README: all listed values are machine-learned estimates of what the stated method would give and should not be cited as calculations or measurements. Some random noise has been added.

Here the pair binding energy for neutral defects (isolated defects minus complex) for P on O's site next to interstitial vanadium in alpha-SnO (P4/nmm) is given by ML-predicted HSE06 as 1.03 eV.
Within the ML-predicted HSE06 approximation, the binding energy (positive if they attract) (between neutral defects) for boron substituting for zinc complexed with chlorine substituting for oxygen in wurtzite ZnO takes the value 1.0 eV.
The table lists the ML-predicted r²SCAN interface segregation energy for Ti on Si(110) with interstitial vanadium at the interface (remark: an idealized interface) as about -3.43 eV.
Turning to Be occupying one Si site sitting between the TiIr film and the Si(110) surface (remark: an idealized interface), the ML-predicted r²SCAN segregation energy per atom (most stable interface position minus a position inside the semiconductor) amounts to about -1.9 eV.
Turning to Bi at a site normally held by Si at the boundary between Si(100) and a film of Pt (remark: an idealized interface), the ML-predicted r²SCAN interface segregation energy (referenced to the dopant inside the semiconductor, negative if the best interface site attracts it) amounts to about -1.3 eV.
Applied to Sn substituting for Si at the interface between a-La$_{0.6}$Sc$_{0.4}$O$_{1.5}$ and SiGe(100) (remark: an idealized interface; a learned potential made the glass), ML-predicted r²SCAN gives the dopant segregation energy (best interface site relative to the semiconductor interior, negative if the interface is preferred) as -0.07 eV.
The ML-predicted HSE06 prediction for the interstitial binding energy (relative to the existing neutral cluster and a distant neutral interstitial, positive if bound) of an interstitial Mn atom attached to a monovacancy with two C substituted in its first shell in diamond-cubic Ge (Fd-3m, cubic) is 4.0 eV.
In the case of a Pt interstitial next to a substitutional Fe impurity in diamond cubic silicon (Fd$\bar{3}$m), the E$_{bind}$ (neutral pair from neutral constituents, energy released on pairing) from ML-predicted HSE06 is 1.6 eV.
In the ML-predicted HSE06 description of Co on Zr's site next to interstitial B in monoclinic ZrO2 (P21/c), the binding energy of the complex (neutral defects, positive if bound) is about 6.6 eV.
With the ML-predicted HSE06 functional, the binding energy E_b (neutral pair from neutral constituents, > 0 is attractive) for O on C's site next to interstitial Ag in 3C-SiC (F-43m) works out to 2.82 eV.
What does ML-predicted HSE06 give for the binding energy (positive if they attract) (between neutral defects) of a Sc dopant on a Si site neighboring an O dopant on a Si site in zinc-blende SiGe (long-range-ordered alloy)? about 1.6 eV.
Note on the Cu(111)/B-terminated MgB$_2$(10$\bar{1}$4) (aluminium diboride structure) boundary decorated with 0.67 ML of N (remark: not checked against measurements): relaxed separation work (lower of the values for leaving the impurity on the film or on the substrate) with ML-predicted r²SCAN is 0.70 J m⁻².
Density functional theory with ML-predicted r²SCAN puts the work of adhesion (energy per area to part the interface into relaxed surfaces, leaving the impurity where the energy is lower) for Ag(111) in contact with SiO$_2$(001) (α-cristobalite structure) across an interface containing H at a coverage of 1/3 ML (remark: not checked against measurements) at 0.1 J m⁻².
